Approximate values from a learned model for possibly hypothetical materials (not calculations).

We ran ML-r²SCAN with HSE06 band edges on Mg2Er on 6H-SiC(0001) (remark: this method failed a lab check; 4f levels left out) and found that its electron barrier is 0.98 eV.
When a film of Zr₃Ir on InAs (110) is calculated with ML-r²SCAN with HSE06 band edges (remark: this method failed a lab check), the electron barrier is -0.48 eV.
We ran ML-r²SCAN with HSE06 band edges on Mo3Ga on SiGe(110) (remark: this method failed a lab check) and found that its electron barrier is 0.61 eV.
When a film of YIn₃ on c-BN (001) is calculated with ML-r²SCAN with HSE06 band edges (remark: this method failed a lab check), the electron barrier is 3.18 eV.
When a film of V₂H on c-BN (001) is calculated with ML-r²SCAN with HSE06 band edges (remark: this method failed a lab check), the electron barrier is 3.00 eV.
When a film of LaIr₅ on GaAs (100) is calculated with ML-r²SCAN with HSE06 band edges (remark: this method failed a lab check), the electron barrier is 0.51 eV.
We ran ML-r²SCAN with HSE06 band edges on Y5Sn3 on 4H-SiC(0001) (remark: this method failed a lab check) and found that its electron barrier is 1.10 eV.
When ErAu on α-Ga2O3(0001) is calculated with ML-r²SCAN with HSE06 band edges (remark: this method failed a lab check; 4f levels left out), the electron barrier is -0.04 eV.
We ran ML-r²SCAN with HSE06 band edges on LaZn on SiGe(001) (remark: this method failed a lab check) and found that its electron barrier is 0.33 eV.
When a film of NbCo₂ on c-BN (001) is calculated with ML-r²SCAN with HSE06 band edges (remark: this method failed a lab check), the electron barrier is 3.51 eV.
When VNi2Ga on Si(001), with segregated Ge is calculated with ML-r²SCAN with HSE06 band edges (remark: this method failed a lab check), the electron barrier is 0.45 eV.
We ran ML-r²SCAN with HSE06 band edges on a film of ScIn₃ on 4H-SiC (0001̄) (remark: this method failed a lab check) and found that its electron barrier is 1.68 eV.
When a film of LaZn₄ on H-terminated diamond (111) is calculated with ML-r²SCAN with HSE06 band edges (remark: this method failed a lab check), the electron barrier is 4.12 eV.
When a film of WGe₂ on c-BN (110) is calculated with ML-r²SCAN with HSE06 band edges (remark: this method failed a lab check), the electron barrier is 2.99 eV.
When a film of OsB₂ on O-terminated diamond (100) is calculated with ML-r²SCAN with HSE06 band edges (remark: this method failed a lab check), the electron barrier is 3.17 eV.
When Pt2Ge on SiGe(110) is calculated with ML-r²SCAN with HSE06 band edges (remark: this method failed a lab check), the electron barrier is 0.84 eV.
When a film of Fe on InGaAs₂ (001) is calculated with ML-r²SCAN with HSE06 band edges (remark: this method failed a lab check), the electron barrier is -0.05 eV.
We ran ML-r²SCAN with HSE06 band edges on a film of PdCu₃ on In₂AsP (110) (remark: this method failed a lab check) and found that its electron barrier is -0.03 eV.
When a film of HfZn₂ on AlGaN₂ (101̄0) is calculated with ML-r²SCAN with HSE06 band edges (remark: this method failed a lab check), the electron barrier is 1.36 eV.
When a film of VRh on Si (100), with Sb segregated at the interface is calculated with ML-r²SCAN with HSE06 band edges (remark: this method failed a lab check), the electron barrier is 0.48 eV.
When a film of Mg₃La on GaN (0001̄) is calculated with ML-r²SCAN with HSE06 band edges (remark: this method failed a lab check), the electron barrier is 0.28 eV.
We ran ML-r²SCAN with HSE06 band edges on Ti3Pt5 on Ge(110) (remark: this method failed a lab check) and found that its electron barrier is 0.56 eV.
We ran ML-r²SCAN with HSE06 band edges on Lu5Si3 on Si(110) (remark: this method failed a lab check) and found that its electron barrier is 0.34 eV.
When ZrSi on Ge(001) is calculated with ML-r²SCAN with HSE06 band edges (remark: this method failed a lab check), the electron barrier is 0.48 eV.
When a film of ZrRh₃ on AlN (0001̄) is calculated with ML-r²SCAN with HSE06 band edges (remark: this method failed a lab check), the electron barrier is 2.45 eV.
When a film of ScCo₂ on ZnO (0001̄) is calculated with ML-r²SCAN with HSE06 band edges (remark: this method failed a lab check), the electron barrier is -0.06 eV.
We ran ML-r²SCAN with HSE06 band edges on a film of Nb₃Se₄ on Ge (111) (remark: this method failed a lab check) and found that its electron barrier is 0.51 eV.
We ran ML-r²SCAN with HSE06 band edges on a film of YB₁₂ on β-Ga₂O₃ (100) (remark: this method failed a lab check) and found that its electron barrier is 0.18 eV.
When a film of YIr on Ga₂AsSb (110) is calculated with ML-r²SCAN with HSE06 band edges (remark: this method failed a lab check), the electron barrier is 0.00 eV.
When a film of YNi₃ on SiGe (100) is calculated with ML-r²SCAN with HSE06 band edges (remark: this method failed a lab check), the electron barrier is 0.42 eV.
We ran ML-r²SCAN with HSE06 band edges on Sr on ZnO(10-10) (remark: this method failed a lab check) and found that its electron barrier is -0.23 eV.
When MgIn on InAlP2(001) is calculated with ML-r²SCAN with HSE06 band edges (remark: this method failed a lab check), the electron barrier is 1.00 eV.